Surrogate-model predictions

[estimated r²SCAN+rVV10] DyH2(111)/IrO2(100): ideal work of separation = 4.4 J/m²